Rough figures, taken from calculations and perturbed at random

crystal & symmetry & system & method & remark & result \\
\hline
wurtzite GaN & P63mc & interstitial Ga and In occupying one Ga site on neighbouring sites & approximate HSE06 & the host may rearrange around In_Ga–Ga_i(-1) & ε(+1/-1) − E_V 3.13 eV \\
ZrSiO4 & I41/amd & P on Si's site next to a vacancy of O & approximate HSE06 & - & transition level above valence band (+3/+1) 2.13 eV \\